crystalline SrN electrode on a-HfO2 / ML-r2SCAN (remark: a learned potential made the glass; this method failed a lab check) / effective work function: 3.5 eV
interface of PbHfO3 with KSbO3 grown on BaHf0.75Ge0.25O3(001) / an ML model of a dielectric-dependent hybrid+SOC (remark: this method failed a lab check) / hole barrier from the first layer into the second: 0.9 eV
TeS2 (0001) surface (space group R-3m, #166), from the bulk band edges / ML-HSE06 / ionization energy: 6.3 eV
MgPdPt2O6 (space group Cmmm, #65), N_O / ML-DD-RSH-CAM (remark: further charges may be stable) / transition level above valence band (0/-1): 1.3 eV
YSc3B4Ru12 (space group P-43n) / ML-r2SCAN / bulk modulus: 234 GPa
AlSb (001) with a Ni2In3 overlayer / ML-r2SCAN / interface energy: 0.8 J/m²
Pt2CuGe (space group P4/mmm, #123) / ML-r2SCAN / phonon-limited resistivity at 300 K: 17 μΩ cm
PrCo2B2C (space group I4/mmm, #139) / ML-r2SCAN / shear modulus: 79 GPa
single-layer InSe/Cr (110) interface / ML-r2SCAN+rVV10 with HSE06 band edges (remark: this method failed a lab check) / electron barrier: 0.9 eV
crystalline W3Ir electrode on a-SiO2 / ML-r2SCAN (remark: a learned potential made the glass) / unrelaxed work of separation: 1.7 J/m²
amorphous Si56La42Mg2 oxide / ML-r2SCAN (remark: a learned potential made the glass) / predicted gap with tail states: 4.6 eV
BaTl2MgV2O8 (space group P-3, #147) / ML-HSE06 / electronic permittivity: 4.0
Pb2CdUO6 (space group R3) / ML-r2SCAN+rVV10 / hole mass: 2.1 m_e
GeNb3S6 (0001) surface (space group P6322, #182) / ML-r2SCAN / work function: 4.8 eV
crystalline ZrTa on amorphous Al2O3 with 7 O/nm² between them / ML-r2SCAN (remark: a learned potential made the glass) / unrelaxed work of separation: 2.3 J/m²
KBaCdPTe (space group Cmc21, #36) / ML-r2SCAN and r2SCAN+rVV10 / static permittivity: 13
Ag(001) on Al-ended AlB2(10−14) (aluminium diboride structure) / ML-r2SCAN+rVV10 (remark: this method failed a lab check) / work of separation: 2.0 J/m²
monolayer GaTe on NbS2 / ML-r2SCAN+rVV10 with HSE06 band edges (remark: this method failed a lab check) / electron barrier: 1.8 eV
In8Hg6AlRuW16 (space group Cm, #8) / ML-HSE06 / predicted band gap: 0.0 eV
CsBa4Ge2ON5 (space group P1) / ML-HSE06 / predicted band gap: 2.6 eV
YPd4O6Au2 (301) surface (space group Cm, #8) / ML-r2SCAN / surface energy: 1.1 J/m2
P3121 GaPO4(10-10) on R-3 NaBiO3(0001) / ML-r2SCAN+rVV10 with HSE06 band edges / valence offset (film less substrate): -3.3 eV
MgBe2P3 (space group P-1, #2) / ML-r2SCAN and r2SCAN+rVV10 / electronic permittivity: 10
Ag15Hg(AsO4)(SeO4)3Te4 (space group R3, #146) / ML-r2SCAN / electronic permittivity by r2SCAN: 7.2